Task: estimate the ML-r2SCAN with HSE06's shift result for a-Si–La–Al–O–N (21.3 at.% Si, 11.9 at.% La, 9.4 at.% Al, 23 at.% O and 34.4 at.% N) (remark: a learned potential made the glass; this method failed a lab check).
Answer: predicted Tauc gap 4.2 eV

Task: estimate the ML-r2SCAN with HSE06's shift result for a-Sn–W–Ge–O (22.3 at.% Sn, 5.7 at.% W, 3.5 at.% Ge and 68.6 at.% O) (remark: a learned potential made the glass; this method failed a lab check).
Answer: predicted Tauc gap 3.3 eV